Surrogate-model predictions

Calculations on a Cl atom occupying an O site paired with a H interstitial in hexagonal La2O3 with estimated HSE06 yield a binding energy (attraction positive) for Cl_O(0) + H_i(-1) → Cl_O–H_i(-1) of 0.25 eV.
With ML-estimated HSE06, we obtain for a vacancy on the Si site next to a Co interstitial in silicon a binding energy of the complex formed via v_Si(-2) + Co_i(+1) → v_Si–Co_i(-1) of 2.04 eV.
Calculations on a single I atom replacing O adjacent to Al occupying one Si site in alpha-quartz SiO2 (space group P3221) with surrogate HSE06 yield a binding energy (positive if they attract) (Fermi level at the valence band's top) of 3.23 eV.
With ML-estimated HSE06, we obtain for Be on Hf's site next to Te on O's site in Hf0.5Zr0.5O2 in hafnia's polar orthorhombic form, with Hf and Zr in alternate (001) planes a charge-conserving binding energy for Be_Hf(-2) + Te_O(+4) → Be_Hf–Te_O(+2) of 4.47 eV.
With estimated HSE06 hybrid DFT, we obtain for Ga on Ge's site next to interstitial vanadium (V, which isn't a vacancy) in diamond-cubic Ge (space group Fd-3m) a binding energy (EF at the CBM, energy cost of separating the pair) of 0.43 eV.
Calculations on manganese substituting for aluminum paired with a H_i interstitial in zinc-blende AlAs (space group F-43m) with surrogate HSE06 yield a charge-neutral pair binding energy of 1.58 eV.
Calculations on the Be_In-W_In pair in bixbyite In2O3 (space group Ia-3) with ML-HSE06 yield a binding energy (positive if they attract) (Be_In(-1) + W_In(+3) → Be_In–W_In(+2)) of 1.45 eV.
Calculations on an In_Hf substitution paired with niobium substituting for hafnium in monoclinic HfO2 (space group P21/c) with estimated HSE06 yield a complex binding energy with E_F at the host's own trapped hole's level of -0.12 eV.
With ML-estimated HSE06, we obtain for fluorine substituting for arsenic paired with a cobalt atom at an interstitial site in zinc-blende GaAs a binding energy for all-neutral constituents of 0.79 eV.
With estimated HSE06, we obtain for interstitial H paired with an extra, interstitial Ni atom in zinc-blende ZnS a pair binding energy at total charge +3 of -0.88 eV.
With surrogate HSE06, we obtain for the Cl-on-O substitution in the first coordination shell of Zn substituting for Si in HfSiO4 (space group I41/amd) a binding energy (attraction positive) for Cl_O(+1) + Zn_Si(0) → Cl_O–Zn_Si(+1) of 1.51 eV.
With ML-HSE06, we obtain for the 1NN complex of an interstitial Cr atom with P on the Si sublattice in β-Si3N4 (space group P63/m) an association energy for P_Si(+1) + Cr_i(+2) → P_Si–Cr_i(+3) of -1.25 eV.
With ML-estimated HSE06, we obtain for the V_Sc-V_Sc pair in cubic Sc2O3 a binding energy of the complex formed via v_Sc(0) + v_Sc(0) → v_Sc–v_Sc(0) of 1.58 eV.
With ML-estimated HSE06, we obtain for a complex of a C atom at an interstitial site and interstitial Fe in GaSb-I a binding energy for C_i(-2) + Fe_i(0) → C_i–Fe_i(-2) of 0.65 eV.
With surrogate HSE06, we obtain for the C_Ga-Cl_O complex in β-Ga2O3 a binding energy (positive if they attract) (C_Ga(+1) + Cl_O(+1) → C_Ga–Cl_O(+2)) of 0.4 eV.
With surrogate HSE06, we obtain for the C_Y-Cl_O complex in bixbyite Y2O3 a binding energy (Fermi level at the conduction band's bottom) of 2.89 eV.
With estimated HSE06, we obtain for a silicon atom occupying a cadmium site beside a Ge_Cd substitution in zinc-blende CdTe a binding energy (positive if they attract) (Ge_Cd(0) + Si_Cd(0) → Ge_Cd–Si_Cd(0)) of 0.31 eV.
Calculations on a complex of Re occupying one W site and a single Te atom replacing S at nearest-neighbour separation in 2H-WS2 with estimated HSE06 yield a binding energy at E_F = mid-gap of -0.03 eV.
With ML-predicted HSE06, we obtain for a Cd_Ga substitution paired with a potassium interstitial in wurtzite GaN a pair binding energy at total charge +1 of 0.23 eV.
Calculations on a Ta_Ga substitution beside Mn at a Ga site in InGaZnO4 (space group P2/m) (an ordered alloy) with ML-estimated HSE06 yield an energy gain upon Mn_Ga(+1) + Ta_Ga(+2) → Mn_Ga–Ta_Ga(+3) of -0.43 eV.
With ML-estimated HSE06, we obtain for Zn on Si's site next to a vacancy of N in Si2N2O (space group Cmc21) a charge-neutral pair binding energy of 4.83 eV.
Calculations on Li on B's site next to O on As's site in zinc-blende BAs with surrogate HSE06 yield a complex binding energy for total charge -2 of 2.01 eV.
Calculations on the first-neighbour pair formed by the Li_Ca substitutional defect and Be substituting for Ca in alpha-CaF2 with ML-estimated HSE06 yield a binding energy (positive if they attract) (Be_Ca(-2) + Li_Ca(-1) → Be_Ca–Li_Ca(-3)) of -0.4 eV.
Calculations on Sn on the Al sublattice immediately neighbouring Hf substituting for Al in α-Al2O3 with estimated HSE06 yield a binding energy (positive if they attract) (Hf_Al(-1) + Sn_Al(-1) → Hf_Al–Sn_Al(-2)) of 1.22 eV.
Calculations on one Na atom in an interstitial position in the first coordination shell of an empty Se lattice site in bulk 2H-WSe2 with ML-HSE06 yield a Fermi-level-dependent binding energy at mid-gap of 0.41 eV.
Calculations on a complex of Cl in place of one O atom and a N atom occupying an O site in α-quartz GeO2 (space group P3121) with ML-estimated HSE06 yield an energy lowering upon pairing, Cl_O(+1) + N_O(0) → Cl_O–N_O(+1) of 0.27 eV.
Calculations on the Mg_Zr-P_O complex in baddeleyite (ZrO2) with surrogate HSE06 yield a binding energy (positive if they attract) (Mg_Zr(-2) + P_O(+3) → Mg_Zr–P_O(+1)) of 2.68 eV.
Calculations on Be on Zr's site next to Ca on Si's site in zircon (ZrSiO4) with ML-estimated HSE06 yield a stabilization energy of the pair in Be_Zr(-1) + Ca_Si(0) → Be_Zr–Ca_Si(-1) of 2.33 eV.
Calculations on C at an O site next to a Na atom occupying a Zn site in wurtzite ZnO (space group P63mc) with ML-predicted HSE06 yield a binding energy (positive if they attract) (C_O(+1) + Na_Zn(-1) → C_O–Na_Zn(0)) of 1.04 eV.
Calculations on an interstitial N atom adjacent to one O atom in place of a host Si atom in 4H-SiC with ML-predicted HSE06 yield an energy lowering upon pairing, O_Si(0) + N_i(0) → O_Si–N_i(0) of 2.88 eV.
With ML-predicted HSE06, we obtain for a vacancy on the S sublattice as a nearest neighbour of a single Zn atom replacing Mo in 2H-MoS2 an equilibrium binding energy at the conduction band's bottom of 0.01 eV.
Calculations on the 1NN complex of Ca substituting for Sn with the Cl_O substitutional defect in rutile SnO2 (space group P42/mnm) with ML-predicted HSE06 yield a binding energy (positive if they attract) (Fermi level at mid-gap) of 1.44 eV.